Calculated results with some random noise added

approximate r2SCAN gives interstitially diffusing Cu [+1] in hexagonal La2O3 a migration enthalpy (within the (0 0 1) plane) of 0.5 eV.
approximate r2SCAN gives mobile interstitial Ta, q = +2 in wurtzite AlN (unpaired electrons: 1) an energy barrier for diffusion (excluding formation) (within the (0 0 1) plane) of 1.55 eV.
approximate HSE06 predicts that the interstitial S atom, q = +2 in HfO2 (polar orthorhombic) has an activation energy for migration (along [0 0 1]) of 1.55 eV.
approximate r2SCAN predicts that the +1 state of interstitial Al in bulk 2H-WSe2 has a migration barrier (within the (0 0 1) plane) of 1.76 eV.